Rough figures, taken from calculations and perturbed at random.

Applied to Bi in place of As at the interface of AlAs on GaAs(001) (1.56×10¹⁴ per cm²), approximate HSE06 hybrid DFT gives the change in the band offsets of AlAs relative to GaAs as 0.00 eV.
The value we adopt for the approximate r2SCAN meta-GGA E_seg (from bulk Ge) of selenium replacing germanium or silicon at the interface between the Ge layer and the Si0.25Ge0.75(001) substrate (at a coverage of 0.79 × 10¹⁴ atoms cm⁻²) (remark: the alloy is an ordered stand-in) is -0.08 eV.
The approximate HSE06 hybrid DFT association energy (neutral defects, positive means attraction) for the Si_i–Al_Si complex in diamond cubic elemental silicon (remark: Al_Si–Si_i(+1) has rearranged away from the named sites) is 1.83 eV.
In approximate r2SCAN meta-GGA, the energy change on moving the impurity from the main interface site to the gallium site in the eighth atomic layer of GaSb associated with the InAs/GaSb(001) heterostructure with an interfacial Ga atom replaced by Sc (at a coverage of 1.33 × 10¹⁴ atoms cm⁻²) is 0.09 eV.
Modelling the NbS2/SnS monolayer contact with approximate r2SCAN+rVV10, one finds that the unrelaxed work of adhesion is 0.32 J/m^2.
Approximate r2SCAN+rVV10 with HSE06 band edges predicts the ΔEv (SnS relative to ZrSSe) for 1L-ZrSSe/1L-SnS (remark: unreliable, as it has next to no gap; this method failed a lab check: barrier for holes) to be 1.1 eV.
The approximate r2SCAN meta-GGA prediction for the E_seg (from bulk Si) of a substitutional Al impurity (Ge or Si site) at the Ge-on-Si(110) interface (at a coverage of 0.8 × 10¹⁴ atoms cm⁻²) is -0.55 eV.
The approximate r2SCAN meta-GGA result for the average segregation energy per defect of a Σ5 twist (100) grain boundary in Mo, second form, with S in hole 2 is about -2.8 eV.
In approximate r2SCAN meta-GGA, the ΔE_seg (In0.5Al0.5As bulk → interface) associated with Fe replacing Al or In at the interface of In0.5Al0.5As grown on InP(001) (at a coverage of 1.43 × 10¹⁴ atoms cm⁻²) is -0.09 eV.
For BaHf0.5Sn0.5O3/Ca0.5Pb0.5HfO3 on BaHf0.5Sn0.5O3(001), approximate dielectric-dependent hybrid+SOC gives the ΔEv (BaHf0.5Sn0.5O3 relative to Ca0.5Pb0.5HfO3) as -1.19 eV.
Our approximate r2SCAN meta-GGA estimate of the ΔE_seg (Si0.75Ge0.25 bulk → interface) for the Si0.75Ge0.25/Si(001) heterojunction with Mg on an interfacial Ge or Si site (at a coverage of 1.69 × 10¹⁴ atoms cm⁻²) (remark: the alloy is an ordered stand-in) is 0.10 eV.
Note that the approximate r2SCAN+rVV10 with HSE06 band edges ΔEv (TiNBr relative to MgI2) for 1L-MgI2/1L-TiNBr (remark: this method failed a lab check: barrier for holes) is -0.4 eV.
At the approximate r2SCAN meta-GGA level, the association energy ((N_O–V_O)^{+} from N_O^{-} + V_O^{2+}, positive means attraction) for the V_O–N_O complex in hafnium(IV) oxide (HfO2) (Pca2_1) (remark: a level of N_O–v_O may be missing) is about 0.58 eV.
In approximate r2SCAN (VASP, relaxed, force limit: 0.01), the ΔE_seg (bulk reference) associated with substitutional Sb on Si site 6 (4 Ti, 1 Ge and 1 Si neighbors) in the amorphous Ti0.50(Si,Ge)0.50 contact layer on Si0.5Ge0.5 (sample 12) is -0.92 eV.
Approximate HSE06 (VASP, on a learned potential's structure, coarse mesh) puts the average segregation energy per defect for a Σ17(223) grain boundary in Cu with substitutional S at the loose site at 0.10 eV.
Checked the approximate r2SCAN (Ansatz, unrelaxed, k points: 2) ΔE_seg (bulk reference) for the As-for-Si substitution at plane 4, site 4 (4-fold coordinated by Si) in a-Ti0.50Si0.50-on-Si contact sample 26 and got 0.11 eV.
